Machine-learning estimates

monoclinic Tl₂Zn(SeO₄)₂·6H₂O (space group P2₁/c, monoclinic); ML-r²SCAN; electron effective mass: 1.15 m_e